Properties predicted by machine learning for real and hypothetical materials.

| Crystal | Space group | Case | Theory | Surface energy per unit area [J/m2] |
|---|---|---|---|---|
| TbLiCo4 | F-43m | (110)-oriented surface | ML-r²SCAN | 1.62 |
| Sr2PdTiO6 | Fm-3m | (110)-oriented surface | ML-r2SCAN+rVV10 | 1.70 |
| Ba2AgP | Fm-3m | (111) surface | ML-r2SCAN+rVV10 | 0.61 |
| Mn2Mo13 | P-1 | (101) surface | ML-r²SCAN | 3.07 |
| LaRhAg | P213 | (210) surface | ML-r²SCAN | 0.96 |
| CaMg3Ge2H4F8 | P-1 | (001)-oriented surface | ML-r2SCAN+U | 0.20 |
| MgCd2Te3 | Imm2 | (010)-oriented surface | ML-r2SCAN+rVV10 | 0.37 |
| Co4Ge3 | I4/mmm | (001)-oriented surface | ML-r²SCAN | 1.24 |
| Ru2ZrWOs4 | P4/mmm | (113)-oriented surface | ML-r²SCAN | 2.84 |
| Sr3Mn4Ge2 | C2/m | (201)-oriented surface | ML-r²SCAN | 0.82 |
| SbInO3 | Pbam | (121) surface | ML-r²SCAN | 0.61 |
| Hf3Ni2Si3 | Cmcm | (021)-oriented surface | ML-r²SCAN | 2.24 |